# Learned estimates of DFT results for materials that may not exist

[an ML model of a dielectric-dependent hybrid with spin–orbit coupling] Sr0.5Pb0.5ZrO3/Sr0.5Pb0.5TiO3 on Sr0.5Pb0.5ZrO3(001) (remark: this method failed a lab check): conduction band discontinuity ΔEc (positive if higher in Sr0.5Pb0.5TiO3) = -1.68 eV
[ML-HSE] Na2Ca2PN (P1): estimated E_gap = 1.81 eV